Properties predicted by machine learning (not first-principles results).

compound, space group, method, estimated band-gap energy [eV]
BaCa₇V₁₆O₄₈, "P2₁, No. 4", ML-r²SCAN, 3.09
Ba8Pt4Au4NO3, P-42m, ML-r²SCAN, 0.00
SrNbO₂N, "Cc, No. 9", ML-r²SCAN, 1.63
Mg₂PdPt₅, "Pbam, No. 55", ML-r²SCAN, 0.00
BaCaNi₄Ge₂, "P-6m2, No. 187", ML-r²SCAN, 0.00
K₂LiSb, "Cmcm, No. 63", ML-r2SCAN+rVV10, 1.38
CoGe₃Ir₃, "P6₃/m, No. 176", ML-r²SCAN, 0.00
Rb4Ce3PuSc2GeSe13, P-1, ML-r2SCAN+rVV10, 0.54